Machine-learning estimates, not calculations

wurtzite AlN in P63mc, As on N's site next to Na on Al's site; surrogate HSE (remark: shallow levels aren't counted); (4+/3+) thermodynamic transition level above the valence band edge: 0.73 eV
corundum (Al2O3), defect pair of a C dopant on an Al site and a Cu interstitial; ML-HSE (remark: shallow levels aren't counted); (+/0) thermodynamic transition level above the valence band edge: 4.16 eV